Bear in mind that V2O has an ML-estimated work function of 4.69 electronvolts.